Task: estimate the ML-r2SCAN+rVV10 with HSE06 band edges result for the I4/m Ti$_5$Se$_4$(100)/Pnma LaGaO$_3$(001) interface (remark: this method failed a lab check).
Answer: n-type Schottky barrier 1.30 eV

Q: What does ML-r2SCAN+rVV10 with HSE06 band edges give for the P6/mmm TiB$_2$(0001)/P-1 HfZrO$_4$(001) [baddeleyite (001)] interface (remark: this method failed a lab check)?
A: The n-type Schottky barrier is 0.93 eV.

Q: What does ML-r2SCAN+rVV10 with HSE06 band edges give for the Pm-3m ScRh$_3$(111)/F-43m CdS(110) interface (remark: this method failed a lab check)?
A: The n-type Schottky barrier is -0.04 eV.

Q: What does ML-r2SCAN+rVV10 with HSE06 band edges give for the P-3m1 PtSe$_2$(0001)/I-4 ZnAl$_2$Se$_4$(100) interface (remark: this method failed a lab check)?
A: The n-type Schottky barrier is 0.76 eV.